- orthorhombic La2Te2S [No. 61]: ML-r²SCAN+rVV10 E_form -2.1 eV/atom